According to ML-HSE06, a Se vacancy defect in triclinic FeSe4Si4 (P-1) (remark: further charges may be stable) has a transition level above valence band (0/-1) of 1.14 eV.